Properties predicted by machine learning for possibly hypothetical materials:

| compound | symmetry | method | estimated least direct gap [eV] |
|---|---|---|---|
| Ti<sub>5</sub>Bi<sub>4</sub>Sr<sub>2</sub>O<sub>18</sub> | Aea2, orthorhombic | ML-r2SCAN+rVV10 | 2.86 |